Neural-network predictions for possibly hypothetical materials (not first-principles results):

- amorphous Ti-Bi alloy (32 at.% Bi, balance Ti): ML-DFT-r2SCAN (remark: a learned potential made the glass) density 7.39 g/cm³
- amorphous boron silicon aluminum zirconium oxide (B₀.₆₂Si₀.₂₈Al₀.₀₇Zr₀.₀₃O₁.₆₅₅): ML-r2SCAN+rVV10 (remark: a learned potential made the glass) density 2.10 g/cm³
- amorphous N51Ta25Ti13Fe11: ML-DFT-r2SCAN (remark: a learned potential made the glass) density 9.11 g/cm³
- amorphous P19Ge22S55Te4: ML-r2SCAN+rVV10 (remark: a learned potential made the glass) density 2.78 g/cm³
- a-Si-Ga-B (18 at.% Ga and 16 at.% B, balance Si): ML-DFT-r2SCAN (remark: a learned potential made the glass) density 4.13 g/cm³
- amorphous Si72Ca28 oxynitride with 46% N: ML-r2SCAN+rVV10 (remark: a learned potential made the glass) density 2.83 g/cm³
- a-Ge-Te-As-Se (27 at.% Te, 25 at.% As and 18 at.% Se, balance Ge): ML-r2SCAN+rVV10 (remark: a learned potential made the glass) density 4.99 g/cm³
- amorphous Zn65Se35: ML-r2SCAN+rVV10 (remark: a learned potential made the glass) density 5.33 g/cm³
- a-Te-Ge-As (11 at.% Ge and 6 at.% As, balance Te): ML-r2SCAN+rVV10 (remark: a learned potential made the glass) density 5.53 g/cm³
- a-La-Hf-O (cation ratio La:Hf = 87:13): ML-r2SCAN+rVV10 (remark: a learned potential made the glass) density 6.63 g/cm³
- a-Sb-Ge-Te-S (28 at.% Ge, 22 at.% Te and 16 at.% S, balance Sb): ML-r2SCAN+rVV10 (remark: a learned potential made the glass) density 5.30 g/cm³
- a-Ge-Mo-Ti (40 at.% Mo and 17 at.% Ti, balance Ge): ML-DFT-r2SCAN (remark: a learned potential made the glass) density 7.80 g/cm³